Machine-learning estimates, not calculations

| Crystal | Space group | Case | Theory | Remark | Result |
|---|---|---|---|---|---|
| 4H-SiC | - | interstitial N directly beside Sn at a site normally held by Si | ML-predicted HSE06 | - | charge-conserving binding energy for Sn_Si(0) + N_i(+2) → Sn_Si–N_i(+2) -0.07 eV |
| zinc-blende CdTe | - | nearest-neighbor pair of a phosphorus atom occupying a cadmium site and a F_Te substitution | ML-predicted HSE06 | shallow levels aren't counted | +2/0 thermodynamic level (from VBM) 0.94 eV |
| monoclinic ZrO2 | P21/c | Re_Zr-Sc_Zr pair | ML-predicted HSE06 | - | pair binding energy for a Fermi level at the host's own trapped hole's level 0.13 eV |
| zinc-blende AlAs | F-43m | Cl atom at an interstitial site beside Te substituting for As | ML-estimated HSE06 | shallow levels aren't counted | +2/0 thermodynamic level below the CBM 1.32 eV |
| α-quartz SiO2 | - | one Hf atom in place of a host Si atom next to the Cu-on-Si substitution | ML-predicted HSE06 | shallow levels aren't counted | transition level above valence band (-1/-2) 3.85 eV |
| LiTaO3 | - | As(i) in charge state +1, rhombohedral | ML-r2SCAN | - | hopping barrier for long-range diffusion 0.91 eV |
| α-Al2O3 | R-3c | complex of the B_Al substitutional defect and one Na atom in an interstitial position at nearest-neighbour separation | estimated HSE06 | - | charge-neutral pair binding energy 1.94 eV |
| cubic GaAs | - | first-neighbour pair formed by the In_Ga substitutional defect and an interstitial Na atom | ML-estimated HSE06 | - | binding energy (positive if they attract) (In_Ga(0) + Na_i(+1) → In_Ga–Na_i(+1)) 0.04 eV |
| β-Ga2O3 | - | Cl interstitial and the Sn_Ga substitutional defect side by side | ML-HSE06 | - | binding energy of the 0 complex 0.62 eV |
| HfZrO4 | Pc | Ca at a site normally held by Zr immediately neighbouring the Mn-on-Hf substitution, an ordered alloy | estimated HSE06 | - | complex binding energy, Ca_Zr(0) + Mn_Hf(+2) → Ca_Zr–Mn_Hf(+2) 0.52 eV |
| bixbyite In2O3 | - | Hf_i carrying total charge +2 | surrogate HSE06 | - | migration enthalpy 1.96 eV |
| wurtzite ZnO | - | substitutional Cu on the Zn sublattice paired with a N atom at an interstitial site | surrogate HSE06 | shallow levels aren't counted | +1/0 level, VBM-referenced 1.11 eV |
| silicon | - | 1NN complex of Ag at a site normally held by Si with the Pt-on-Si substitution | estimated HSE06 | - | binding energy (positive if they attract) (Fermi level at mid-gap) 1.54 eV |
| zinc-blende InP | F-43m | complex of gallium at a phosphorus site and a fluorine atom at an interstitial site | estimated HSE06 | - | pair binding energy (Ga_P(0) + F_i(-1) → Ga_P–F_i(-1)) 0.54 eV |
| cubic BAs | - | Sr-on-B substitution next to a single S atom replacing As | estimated HSE06 | - | binding energy evaluated at the valence band's top 0.73 eV |
| InGaZnO4 | P2/m | nearest-neighbour pair of Cd at a site normally held by In and the Sr_Ga substitutional defect, an ordered alloy | ML-predicted HSE06 | shallow levels aren't counted | E_C − ε(-1/-2) 1.76 eV |
| HfO2 | Pca21 | 1NN complex of the Se_O substitutional defect with a vacancy on the O sublattice | ML-HSE06 | shallow levels aren't counted | E(0/-2) − E_VBM 5.3 eV |
| diamond-cubic Ge | - | Cl_i-Co_i complex | estimated HSE06 | - | binding energy of the complex formed via Cl_i(+1) + Co_i(+1) → Cl_i–Co_i(+2) 0.07 eV |
| In0.5Ga0.5As, with In and Ga in alternate (001) planes (the real alloy is mostly random) | - | Re on In's site next to a vacancy of In | surrogate HSE06 | - | binding energy of the -1 complex 0.9 eV |
| bulk hexagonal BN | - | N on B's site next to a vacancy of B | ML-estimated HSE06 | shallow levels aren't counted | +1/0 thermodynamic level below the CBM 4.16 eV |
| bulk 2H-WS2 | - | nearest-neighbour pair of the Ga-on-W substitution and the Ti-on-W substitution | ML-estimated HSE06 | shallow levels aren't counted | transition level above valence band (-2/-3) 0.96 eV |
| β-Si3N4 | - | Zn_Si-V_Si complex | estimated HSE06 | - | neutral complex dissociation energy 1.8 eV |
| zinc-blende GaSb | F-43m | B_Ga-V_Ga complex | ML-estimated HSE06 | shallow levels aren't counted | thermodynamic charge transition level (-1/-2) from the valence band 0.26 eV |
| TiSi2 | - | W on the Si site paired with a Si vacancy, C54 | ML-estimated r2SCAN | - | migration enthalpy 1.81 eV |
| hexagonal La2O3 | - | Sn at a site normally held by La paired with a single Cl interstitial at nearest-neighbour distance | ML-predicted HSE06 | - | binding energy evaluated at the conduction band's bottom 0.28 eV |
| bulk 2H-MoS2 | - | Hf_Mo substitutional defect directly beside N occupying one S site | ML-predicted HSE06 | shallow levels aren't counted | transition level above valence band (0/-1) 0.1 eV |
| YF3 | Pnma | interstitial N in charge state +3, orthorhombic | ML-r2SCAN | - | migration barrier 1.01 eV |
| fluorite CaF2 | - | Y_Ca substitution next to a Li interstitial | ML-estimated HSE06 | - | binding energy (positive if they attract) (Y_Ca(+1) + Li_i(+1) → Y_Ca–Li_i(+2)) -0.43 eV |
| zinc-blende SiGe | F-43m | interstitial Li and S at a site normally held by Si side by side, an ordered alloy | ML-estimated HSE06 | - | charge-neutral pair binding energy 0.58 eV |
| wurtzite GaN | P63mc | nearest-neighbor pair of a V_Ga vacancy and a S_N substitution | estimated HSE06 | - | binding energy (positive if they attract) (S_N(+1) + v_Ga(-1) → S_N–v_Ga(0)) 2.24 eV |
| quartz-type GeO2 | - | Be-on-Ge substitution next to N substituting for O | surrogate HSE06 | - | binding energy of the complex formed via Be_Ge(0) + N_O(+2) → Be_Ge–N_O(+2) 3.48 eV |
| rock-salt TaC | - | Au_Ta–V_Ta pair | ML-predicted r2SCAN | - | migration barrier 4.37 eV |